InNCl (C2/m) was studied in ML-r²SCAN+rVV10, where its distance to the next conduction band equals 1.13 eV.